Sc-Ta-Al compound ScTa$_2$Al$_4$ (I4/mmm); ML-r2SCAN meta-GGA; room-temperature resistivity 20.7 μΩ-cm
hexagonal WSe$_2$(0001)/monoclinic La$_2$SiO$_5$(10$\bar{1}$) stack; ML-r²SCAN+rVV10 (remark: this method failed a lab check); work of separation W$_{sep}$ 0.35 J/m^2
amorphous Ti–Al (73 at.% Ti and 27 at.% Al); ML-r2SCAN meta-GGA (remark: a learned potential made the glass; the modulus is about 15% above a fully relaxed glass's); Young's modulus 112 GPa
La1 P1 S3 Te1 (P$\bar{1}$); ML-HSE06 hybrid DFT; estimated electronic band gap 1.91 eV
Zn-Rh compound Zn$_2$Rh (I4/mmm); ML-GGA-PBEsol; room-temperature resistivity 6.6 μΩ-cm
Sr3MoO6 (P21/c), Nb on Mo's site; ML-r²SCAN with HSE06 band edges (remark: further charges may be stable); (-/0) thermodynamic transition level above the valence band edge 1.27 eV
Ba5Tb3Tm2Ag5O15 (P-1); ML-HSE06 hybrid DFT (remark: 4f levels left out); estimated electronic band gap 3.57 eV
Li2 Mn1 Se4 Si1 (Pmn2$_1$), missing manganese atom (VMn), in the growth that favours it most; ML-r²SCAN+rVV10 with HSE06 band edges (remark: further charges may be stable); defect formation energy E^f for a mid-gap Fermi level 0.67 eV